A fitted model's guesses for possibly hypothetical materials

Within ML-r²SCAN+rVV10, molybdenum(110) on Ti-ended 211 MAX-structured Ti2SC(0001) (remark: this method failed a lab check) is found to have a work of separation of 4.74 J/m².